{"compound": "BaAg₂MgV₂O₈", "space_group": "P3̄", "system": "silicon substitutional on vanadium", "method": "ML-DFT-HSE06", "remark": "further charges may be stable", "acceptor level (0/-) below E_c [eV]": 3.6}
{"compound": "Y2MgAl3FeCoGe5", "space_group": "P-4m2", "method": "ML-DFT-r2SCAN", "elastic constant C44 [GPa]": 51}